Surrogate-model predictions

At the ML-predicted HSE06 level, the Sr–Zn complex (SrAl–ZnAl) in α-aluminium oxide shows an E$_{b}$ (Sr$_\text{Al}^{1+}$ + Zn$_\text{Al}^{0}$ ⇌ (Sr$_\text{Al}$-Zn$_\text{Al}$)$^{1+}$, energy released on pairing) of 0.75 eV.

At the ML-estimated HSE06 level, the Bi–vacancy complex (BiSi–VC) in beta-carborundum (remark: shallow levels aren't counted) shows a charge-state transition level (2+/3+) referenced to the VBM of 0.75 eV.